# Machine-learning estimates for known or invented materials (not simulated directly)

[ML-r²SCANh] Cu23HgAs7FeS32 (Cm, no. 8): ΔH_f = -0.31 eV atom⁻¹
[ML-r²SCAN] LuCa6O12 (R-3, no. 148): shear elastic modulus = 42.5 GPa
[ML-r²SCAN+rVV10] CaHI in bilayer form (remark: this method failed a lab check): interlayer separation energy = 0.229 J m-2
[ML-r²SCAN] amorphous W65Si22P13 (remark: a learned potential made the glass; the modulus is about 15% above a fully relaxed glass's): Young's modulus of elasticity = 222 GPa
[ML-r²SCANh] Sn7PO16 (C2, no. 5): ΔH_f = -1.77 eV atom⁻¹
[ML-r²SCAN] Y8PtSe4S3 (R-3m): bulk modulus K = 82 GPa
[ML-r²SCAN+rVV10 with HSE06 band edges] hexagonal TaB2(0001)/cubic InAs(110) (remark: this method failed a lab check): n-SBH = -0.53 eV
[ML-r²SCAN] Ni2AlB3 (P63/mmc, no. 194): ΔH_f = -0.18 eV atom⁻¹
[ML-r²SCAN with hybrid band edges] amorphous Ga0.6Zr0.4O1.7 in contact with monolayer WSe2 (remark: a learned potential made the glass; this method failed a lab check): conduction band offset ΔE_c (positive if lower in WSe2) = 0.43 eV
[ML-r²SCAN] V2Os3Al (P63/mmc), (10-12) surface: surface formation energy = 2.71 J m-2
[ML-r²SCAN] glassy magnesium-zirconium-gold (57 at.% Mg, 24 at.% Zr and 19 at.% Au) (remark: a learned potential made the glass; the modulus is about 15% above a fully relaxed glass's): Young's modulus of elasticity = 62 GPa
[ML-r²SCAN] glassy zirconium-phosphorus (93 at.% Zr and 7 at.% P) (remark: a learned potential made the glass; the modulus is about 15% above a fully relaxed glass's): Young's modulus of elasticity = 74 GPa